CaMgGe in Pnma, gold at the calcium position | ML-HSE06 (remark: further charges may be stable) | (+/0) donor level above the valence band 0.0 eV
Zr3N4 in C2/m, (20-1) surface | ML-r2SCAN | ionization potential (IP) 5.4 eV